Estimates, from a fitted model

# ML-estimated bulk modulus [GPa]; ML-estimated fusion temperature [kelvins]; ML-estimated formation enthalpy [eV/atom]; ML-estimated Debye temperature [K]
CIn2 83, 985, 0.44, 273
Ba3Mg14As8Rh12 81, 1406, -0.69, 285
Ge0.01Si0.99 95, 1599, -0.07, 621
IrV2S7 52, 1196, -0.73, 286
Sr2FeF6 69, 1328, -3.60, 353
ScNbZrTi 85, 1562, -0.05, 259
TbAgO2 114, 2041, -2.49, 267
NdFeAsO0.91F0.09 96, 1778, -1.94, 317
Ti0.12Sn0.88O2 207, 1935, -2.11, 566
RbFe0.82Ni0.18As 28.4, 1098, -0.41, 200
Nb0.02V0.98Mo5 243, 2494, -0.08, 447
NdAl3O6 168, 2060, -3.59, 648
CaTi(GeO3)3 115, 1543, -2.45, 486
Fe2Cu (Fm-3m, cubic) 134, 1317, 0.10, 378
Si6As 81, 1352, -0.06, 519
LuHO2 (Pnma) 106, 1684, -2.87, 375